Rb3V4Sn18Te21As3 (P-43m, no. 215) by ML-DFT (r2SCAN) → compression modulus 25.4 GPa
amorphous Hf41Zr37Al22 oxynitride with 40% N by ML-DFT (r2SCAN) (remark: a learned potential made the glass) → static relative permittivity 22.7